Estimates for ideal, clean interfaces

When cubic YB6(110)/tetragonal HfO2(100) is calculated with ML-estimated r2SCAN+rVV10 (remark: this method failed a lab check: work of separation), the separation work is 1.6 J m⁻².

We ran ML-estimated r2SCAN+rVV10 on Fm-3m Co(110) on Fd-3m C(100) (remark: this method failed a lab check: work of separation) and found that its separation work is 5.5 J m⁻².

We ran ML-estimated r2SCAN+rVV10 on hexagonal C(0001)/rhombohedral PdCoO2(01-12) and found that its separation work is 0.4 J m⁻².

We ran ML-estimated r2SCAN+rVV10 on bcc Ta(110)/rhombohedral Zr3O(0001) and found that its separation work is 4.6 J m⁻².

We ran ML-estimated r2SCAN+rVV10 on Fm-3m Cu(111) on R-3m KHoS2(0001) (remark: this method failed a lab check: work of separation) and found that its separation work is 0.3 J m⁻².

When MoSi2-type TaNi2(110)/hexagonal BaAg5(0001) is calculated with ML-estimated r2SCAN+rVV10, the separation work is 2.6 J m⁻².

When orthorhombic Co2Si(101)/AlB2-type YbSi2(10-11) is calculated with ML-estimated r2SCAN+rVV10, the separation work is 3.4 J m⁻².

When orthorhombic CaAg(010)/C15 ScNi2(110) is calculated with ML-estimated r2SCAN+rVV10, the separation work is 2.1 J m⁻².